Machine-learning estimates, not calculations

* Pt(111) on SrMoO3(110) (cubic perovskite structure): ML-predicted r²SCAN+rVV10 (remark: this method has passed no lab check, and failed one on pairs that react) work of separation 2 J/m²
* ZrGe$_2$(010) on MnIr(110): ML-predicted r²SCAN+rVV10 work of separation 4.55 J/m²
* P6/mmm NbB2(11-20) on I41/amd Sn(100): ML-predicted r²SCAN+rVV10 work of separation 2.02 J/m²
* Pt(100) on Ta$_2$B(101): ML-predicted r²SCAN+rVV10 work of separation 6.2 J/m²
* Pm-3m NbRh3(110) on Cmc21 Sr2Nb2O7(010): ML-predicted r²SCAN+rVV10 (remark: this method failed a lab check: work of separation) work of separation 1.79 J/m²
* Ni$_5$Ge$_3$(100) on cubic ZnS(110): ML-predicted r²SCAN+rVV10 (remark: this method failed a lab check: work of separation) work of separation 1.26 J/m²
* Pm-3m HfIr3(100) on I4/m Zr5Te4(110): ML-predicted r²SCAN+rVV10 work of separation 2.79 J/m²
* Fm-3m ZrC(100) on F-43m InSb(100): ML-predicted r²SCAN+rVV10 (remark: this method failed a lab check: work of separation) work of separation 1.02 J/m²
* NiGe(101) on K$_2$O(111): ML-predicted r²SCAN+rVV10 (remark: this method failed a lab check: work of separation) work of separation 0.67 J/m²
* Pm-3m ZrRh3(100) on I4/mmm WSi2(110): ML-predicted r²SCAN+rVV10 work of separation 5.01 J/m²
* Im-3m Fe(100) on P42/mnm ZnSb2O6(100): ML-predicted r²SCAN+rVV10 (remark: this method failed a lab check: work of separation) work of separation 2.7 J/m²
* I41/amd YVO4(100) on Fm-3m KBr(110): ML-predicted r²SCAN+rVV10 work of separation 0.68 J/m²